Predictions of a model fitted to DFT for possibly hypothetical materials (not simulated directly).

Q: What does ML-r2SCAN+rVV10 with HSE06 band edges give for cubic C(100) grown on Li3PO4(101)?
A: The valence offset (film less substrate) is 2.25 eV.

Q: What does ML-HSE06 with spin–orbit coupling give for a Ge/In0.125Al0.875As0.6875Sb0.3125 heterostructure, coherently strained to (001)-oriented GaAs (remark: this method failed a lab check)?
A: The electron barrier from the first layer into the second is -0.04 eV.

Q: What does ML-DFT (r2SCAN) give for Mn3Pd2Pt (P4/mmm)?
A: The bulk modulus is 154 GPa.

Task: estimate the ML-hybrid DFT (HSE06) result for Mg on Ga's site in ZnGa2SiAs4 (I-42m) (remark: further charges may be stable).
Answer: transition level above valence band (0/-1) 0.01 eV